Machine-learning estimates (not first-principles results):

Crystal & Space group & Functional & Remark & Ionization energy [eV] \\
\hline
Mg15Te4Se11(1 0 0) slab & No. 4 & ML-r2SCAN meta-GGA & - & 6.20 \\
CaPr2S4(1 2 0) slab & No. 14 & ML-r2SCAN meta-GGA & 4f levels left out & 5.32 \\